Surrogate-model predictions for known or invented materials (not simulated directly):

We ran ML-r2SCAN on amorphous magnesium-phosphorus-tellurium-sulfur (24 at.% Mg, 8 at.% P, 59 at.% Te and 9 at.% S) (remark: a learned potential made the glass) and found that its static dielectric constant is 20.6.

When a-Si-B-Al-O (cation ratio Si:B:Al = 59:25:16) is calculated with ML-r2SCAN (remark: a learned potential made the glass), the static dielectric constant is 4.05.